Machine-learning estimates, not calculations

Compound & Functional & Remark & Work of separation [J/m²] \\
\hline
α-Ga(100)/rhombohedral Al4C3(0001) & ML-predicted r2SCAN+rVV10 & this method failed a lab check: work of separation & 0.84 \\
R-3m Sb(0001) on P-62m Pd2Si(0001) & ML-predicted r2SCAN+rVV10 & - & 1.25 \\
Cu3Au-type PaIr3(100)/cubic BeS(110) & ML-predicted r2SCAN+rVV10 & this method failed a lab check: work of separation & 1.7 \\
hexagonal YGa2(10-11)/cubic HoTl(110) & ML-predicted r2SCAN+rVV10 & - & 1.94 \\